## MgMn$_{6}$(VO$_{4}$)$_{6}$ (P1, triclinic)
ML-r2SCAN+U results
electron effective mass m*: 5.6 mₑ

## Rb$_{4}$AgCuTiF$_{12}$ (I4$_{1}$md, tetragonal)
ML-r2SCAN+U results
electron effective mass m*: 7.9 mₑ

## LuScV$_{2}$O$_{7}$ (C2/m, monoclinic)
ML-DFT-r2SCAN results
electron effective mass m*: 3.7 mₑ

## Y$_{11}$W$_{12}$SiO$_{48}$ (P1, triclinic)
ML-r2SCAN+U results
electron effective mass m*: 6.2 mₑ

## Zn$_{2}$MnPt$_{2}$S$_{6}$ (C2/m, monoclinic)
ML-DFT-r2SCAN results
electron effective mass m*: 0.89 mₑ

## CsKSn$_{2}$P$_{2}$ (P3m1, trigonal)
ML-r2SCAN+rVV10 results
electron effective mass m*: 0.31 mₑ

## BaMn$_{4}$Te$_{5}$ (Immm, orthorhombic)
ML-r2SCAN+rVV10 results
electron effective mass m*: 0.75 mₑ

## Hg$_{3}$(SO$_{4}$)$_{2}$(OH)$_{2}$·H$_{2}$O (C2/c, monoclinic)
ML-r2SCAN+rVV10 results
electron effective mass m*: 0.52 mₑ

## LiCuMgSiS$_{4}$ (P2$_{1}$, monoclinic)
ML-r2SCAN, without spin-orbit coupling, over all directions results
electron effective mass m*: 0.48 mₑ

## CaZnCo$_{5}$O$_{12}$ (P1, triclinic)
ML-r2SCAN+U+rVV10 results
electron effective mass m*: 15.4 mₑ

## NaAlTeS (I2$_{1}$2$_{1}$2$_{1}$, orthorhombic)
ML-r2SCAN+rVV10 results
electron effective mass m*: 0.32 mₑ

## Ac3La3Se6N2 (P21/c)
ML-r2SCAN+rVV10 results
electron effective mass m*: 0.91 mₑ

## K$_{2}$ThMo$_{2}$N$_{6}$ (C2/m, monoclinic)
ML-DFT-r2SCAN results
electron effective mass m*: 1.16 mₑ

## K$_{9}$Sn$_{2}$P$_{2}$H$_{3}$Au$_{5}$ (P$\bar{1}$, triclinic)
ML-r2SCAN+rVV10 results
electron effective mass m*: 0.54 mₑ

## LiBe$_{2}$GaO$_{4}$ (I$\bar{4}$2m, tetragonal)
ML-r2SCAN+rVV10 results
electron effective mass m*: 0.47 mₑ

## K2Ba3Ta2W2O15 (P-3m1)
ML-DFT-r2SCAN results
electron effective mass m*: 1.39 mₑ